Properties predicted by machine learning (not simulated directly)

ML-r2SCAN meta-GGA predicts that TiVCo₂Ir₂Ga₂ (space group P-4m2, tetragonal) has a small-sphere absorption in water over the 700–1350 nm range of 2.97 μm²/μm³.
ML-r2SCAN meta-GGA predicts that SeNi₂Cu (space group P4/mmm, tetragonal) has a small-sphere absorption in water over the 700–1350 nm range of 5.10 μm²/μm³.